Surrogate-model predictions

formula & case & theory & binding energy (positive if they attract) (Ag_Hf(-2) + v_Hf(-1) → Ag_Hf–v_Hf(-3)) [eV] \\
\hline
monoclinic HfO2 & Hf monovacancy with substitutional Ag on the Hf site as its nearest neighbour & ML-estimated HSE06 & 1.02 \\